Rough figures, taken from calculations and perturbed at random.

For reference, the approximate dielectric-dependent hybrid + spin-orbit coupling conduction band offset ΔE_c (positive if lower in the first layer) for β-Al1.25Ga0.75O3/β-AlGaO3 on β-Al1.25In0.25Ga0.5O3(001) is -0.12 eV.
What does approximate dielectric-dependent hybrid + spin-orbit coupling give for the conduction band offset ΔE_c (positive if lower in the first layer) of β-Al0.25In0.25Ga1.5O3/β-Ga2O3 on β-Al0.25Ga1.75O3(001)? -0.11 eV.
In the case of β-(In0.125Ga0.875)2O3/β-Al1.25In0.25Ga0.5O3 on β-Ga2O3(−201), the conduction band offset ΔE_c (positive if lower in the first layer) from approximate dielectric-dependent hybrid + spin-orbit coupling is 0.75 eV.
In this work, the conduction band offset ΔE_c (positive if lower in the first layer) for Hg0.0625Zn0.9375S0.4375Se0.5625/AlGaAs (Al fraction 0.375) on Ge(110) (remark: this method failed a lab check: barrier for electrons) at the approximate HSE06 + spin-orbit coupling level is about 0.2 eV.
For Hg0.0625Cd0.75Mg0.1875Se0.3125Te0.6875/Hg0.4375Zn0.0625Mg0.5Se0.3125Te0.6875 on MgS0.125Te0.875(001), the approximate HSE06 + spin-orbit coupling conduction band offset ΔE_c (positive if lower in the first layer) is about 0.2 eV.
If approximate HSE06 + spin-orbit coupling is used for AlSb/AlGaSb (Al fraction 0.125) on GaSb(001), the resulting conduction band offset ΔE_c (positive if lower in the first layer) is about -0.22 eV.
System: InAlN (In fraction 0.3125)/AlGaN (Al fraction 0.375) on ZnO(0001); functional: approximate HSE06 + spin-orbit coupling; conduction band offset ΔE_c (positive if lower in the first layer): about 0.8 eV.
For In0.5625Al0.4375As0.9375P0.0625/InP on InP(110), approximate HSE06 + spin-orbit coupling gives the conduction band offset ΔE_c (positive if lower in the first layer) as -0.20 eV.
For the conduction band offset ΔE_c (positive if lower in the first layer) of In0.3125Al0.6875As0.6875P0.3125/AlAs on GaAs(110), approximate HSE06 + spin-orbit coupling yields 0.15 eV.
Note on In0.375Al0.25Ga0.375P/In0.25Al0.75As0.9375P0.0625 on GaAs(001): conduction band offset ΔE_c (positive if lower in the first layer) with approximate HSE06 + spin-orbit coupling is about -0.3 eV.
Using approximate HSE06 + spin-orbit coupling, we find that the conduction band offset ΔE_c (positive if lower in the first layer) for In0.5Ga0.5As0.8125P0.1875/InAlP (In fraction 0.9375) on InP(001) is 0.11 eV.
Using approximate HSE06 + spin-orbit coupling, we find that the conduction band offset ΔE_c (positive if lower in the first layer) for Al0.5Ga0.5As0.625P0.375/InAlP (In fraction 0.6875) on GaAs(001) is 0.1 eV.
We report the approximate HSE06 + spin-orbit coupling conduction band offset ΔE_c (positive if lower in the first layer) for Zn0.5Cd0.5S/Hg0.375Zn0.625S on ZnSe(001) as -0.48 eV.
As for In0.25Al0.75As/AlP0.4375Sb0.5625 on In0.25Al0.75As(001), the conduction band offset ΔE_c (positive if lower in the first layer) with approximate HSE06 + spin-orbit coupling comes out at -0.1 eV.
When In0.1875Al0.4375Ga0.375As0.375Sb0.625/GaSb on GaSb(110) is treated with approximate HSE06 + spin-orbit coupling, the conduction band offset ΔE_c (positive if lower in the first layer) is about 0.32 eV.
This section concerns β-(Al0.125Ga0.875)2O3/β-Al1.25In0.5Ga0.25O3 on β-Al1.25In0.5Ga0.25O3(−201), whose conduction band offset ΔE_c (positive if lower in the first layer) in approximate dielectric-dependent hybrid + spin-orbit coupling is 0.72 eV.
In the approximate HSE06 + spin-orbit coupling description of AlAsSb (Sb fraction 0.375)/CdSSe (Se fraction 0.875) on GaAs0.3125Sb0.6875(110) (remark: this method failed a lab check: barrier for electrons), the conduction band offset ΔE_c (positive if lower in the first layer) is about -0.99 eV.
Q: What is the approximate HSE06 + spin-orbit coupling conduction band offset ΔE_c (positive if lower in the first layer) for GaSb/InAsP (P fraction 0.25) on GaSb(001)? A: -0.57 eV.
